| Compound | Space group | Theory | Result |
|---|---|---|---|
| Ti3GeO | Cmcm | ML-r2SCAN meta-GGA | phonon contribution to the Helmholtz free energy (T = 100 K) 49 meV/atom |
| C28H18Br4O2 | C2 | ML-r2SCAN+SOC | coefficient α of the linear-in-k spin splitting in the conduction band 0.073 eV Å |